| Formula | Space group | Case | Functional | Remark | Result |
|---|---|---|---|---|---|
| Bi$_{0.5}$Y$_{0.5}$ScO$_3$/Sr$_{0.5}$Ba$_{0.5}$TiO$_3$ heterojunction (substrate: KNbO$_3$(001)) | - | - | an ML model of a dielectric-dependent hybrid+SOC | this method failed a lab check | electron barrier from the first layer into the second -1.59 eV |
| Li$_7$MgO$_{10}$Te$_2$ | P$\bar{1}$ | - | ML-DFT-r2SCAN | - | electronic permittivity by r2SCAN 3.44 |
| amorphous SiO$_2$/HfO$_2$ with a mixed-oxide dipole layer (75% Zr, 25% Ba) | - | - | ML-DFT-r2SCAN | a learned potential made the glass; this method failed a lab check; the HfO2 is largely crystalline | threshold shift -0.530 V |
| CaO$_5$Te$_2$ | P2$_1$/c | Cl atom occupying an O lattice site (ClO) | ML-DFT-HSE06 | further charges may be stable | transition level above valence band (0/-1) 3.16 eV |
| amorphous Li45Si45Nb10 oxide | - | - | ML-r2SCAN+rVV10 | a learned potential made the glass | density 2.74 g/cm³ |
| Ga$_2$S$_2$Te | Cc | migration of the S interstitial, path: the easiest | ML-r2SCAN on a learned potential's paths | - | migration barrier 0.54 eV |
| CaNiSc (0 1 0) surface | Cmcm | - | ML-RPBE | - | adsorption energy of H by RPBE -0.57 eV |
| Al$_{0.6875}$In$_{0.3125}$N/Al$_{0.75}$In$_{0.25}$N heterojunction (substrate: In$_{0.3125}$Al$_{0.6875}$N(10$\bar{1}$0)) | - | - | ML-HSE06+SOC | this method failed a lab check | electron barrier from the first layer into the second 0.24 eV |
| As$_3$Ca$_2$MgN$_3$Zn$_6$ | I4mm | - | ML-DFT-r2SCAN | - | predicted band gap 0.64 eV |
| trivanadium silicide/zinc oxide (0001) stack | - | - | ML-r2SCAN with HSE06 band edges | this method failed a lab check | electron barrier -0.65 eV |
| ScNbSi2 | P2/c | - | ML-DFT-r2SCAN | - | bulk modulus 145 GPa |
| As$_{35}$Ga$_7$Sb$_8$Se$_{30}$Te$_{20}$ glass | - | - | an ML model of a learned potential | - | density 4.92 g/cm³ |
| Al$_4$P$_3$Sb | P$\bar{4}$3m | P–Sb antisite pair, charge: 0 | ML-r2SCAN+rVV10 | - | energy to exchange two nearby atoms -0.31 eV |
| gallium arsenide/AlSb$_{0.25}$As$_{0.75}$ heterojunction (substrate: In$_{0.3125}$Al$_{0.6875}$P(001)) | - | - | ML-HSE06+SOC | this method failed a lab check | hole barrier from the first layer into the second 0.07 eV |
| C15H18Ti2O2S | P-1 | O vacancy | ML-DFT-HSE06 | further charges may be stable | transition level above valence band (+1/0) 1.14 eV |
| C$_3$Mo$_2$W (10$\bar{1}$3) surface | P6$_3$/mmc | - | ML-r2SCAN+rVV10 | - | work function 4.57 eV |
| potassium tantalate/Pb$_{0.5}$Sr$_{0.5}$SnO$_3$ heterojunction (substrate: PbSnO$_3$(001)) | - | - | an ML model of a dielectric-dependent hybrid+SOC | this method failed a lab check | hole barrier from the first layer into the second -0.41 eV |
| MgIn2SnO6 | R3 | - | ML-r2SCAN+rVV10, averaged at 300 K | - | mean hole mass 4.4 mₑ |
| ClO$_8$Se$_2$Tb$_3$ | Pnma | - | ML-r2SCAN and r2SCAN+rVV10 | - | static dielectric constant 11.6 |
| BeCu$_3$Se$_4$ (1 1 0) surface | I$\bar{4}$2m | - | ML-RPBE | - | adsorption energy of OH by RPBE 0.30 eV |
| Ru3Ti on amorphous Al2O3 | - | - | ML-DFT-r2SCAN | a learned potential made the glass | unrelaxed work of separation 2.26 J/m² |
| single-layer platinum disulfide supported on copper(110) | - | - | ML-r2SCAN+rVV10 with HSE06 band edges | this method failed a lab check | electron barrier 0.99 eV |
| Tl3Y9O2S13 | P-6 | - | ML-DFT-r2SCAN | - | electronic permittivity 6.40 |
| Pd4InGe | Pnma | - | ML-DFT-r2SCAN | - | formation energy -0.50 eV/atom |